ML estimates for known or invented materials (not calculations):

compound & symmetry & functional & remark & predicted bandgap [eV] \\
\hline
orthorhombic In4O5W & #71 & ML-HSE06 & - & 0.00 \\
triclinic Ag3Se3Ti & #2 & ML-HSE06 & - & 1.04 \\
orthorhombic CrCuO4 & #65 & ML-HSE06 & - & 0.00 \\
ThSe2 & P-62m & ML-HSE06+D3 & - & 0.71 \\
triclinic HfO32S8Te7 & #1 & ML-G0W0 with spin-orbit coupling & - & 4.92 \\
orthorhombic Co2CuGaHg2Te6 & #17 & ML-HSE06 & - & 1.00 \\
monoclinic BaLi2SSe3Si & #8 & ML-G0W0 with spin-orbit coupling & - & 3.85 \\
orthorhombic O6ScY3 & #73 & ML-HSE06 & - & 5.58 \\
rhombohedral Ba4Ga2O12TeZr & #166 & ML-HSEsol & - & 3.55 \\
rhombohedral CoHfNi2 & #146 & ML-HSE06 with spin-orbit coupling & - & 0.00 \\
triclinic Ca4F16PbPd3 & #2 & ML-PBE0 & - & 4.25 \\
rhombohedral Ce3S8ThTl3 & #166 & ML-HSE06 & - & 2.56 \\
SrBiSe3 & C2/m & ML-HSE06 & - & 1.16 \\
monoclinic Cs2S6Sc2U & #12 & ML-G0W0 with spin-orbit coupling & - & 2.28 \\
orthorhombic thulium(III) telluride & #70 & ML-HSE06 & 4f levels left out & 1.14 \\
monoclinic GaIn7S12 & #15 & an ML model of an optimally tuned hybrid with spin-orbit coupling & - & 1.98 \\